# Values estimated by a neural network for known or invented materials (not simulated directly)

The (112̄2) surface of trigonal CoBiTeO₆ (P312, #149) (from the bulk band edges) was studied in ML-r²SCAN, where its electron affinity equals 4.48 eV.

The (011) surface of orthorhombic NaAsF₇ (Pnma, #62) (from the bulk band edges) was studied in ML-r²SCAN, where its electron affinity equals 7.38 eV.

The (010) surface of triclinic Sn₇Si₂₅ (P1, #1) (from the bulk band edges) was studied in ML-r²SCAN, where its electron affinity equals 4.15 eV.

Within ML-r2SCAN+rVV10, the (102̄) surface of monoclinic Sn₃SeS₂ (P2₁/m, #11) (from the bulk band edges) is found to have an electron affinity of 3.89 eV.

The (101) surface of triclinic AsCuW₂O₈ (P1̄, #2) (from the bulk band edges) was studied in ML-HSE, where its electron affinity equals 4.37 eV.

The (110) surface of spinel Co₂MnS₄ (from the bulk band edges) was studied in ML-HSE, where its electron affinity equals 4.63 eV.

Within ML-HSE, the (110) surface of monoclinic WGa₄O₆Se₂ (Pm, #6) (from the bulk band edges) is found to have an electron affinity of 3.78 eV.

The (001) surface of monoclinic cobalt chromate (C2/m, #12) (from the bulk band edges) was studied in ML-r2SCAN+U, where its electron affinity equals 5.89 eV.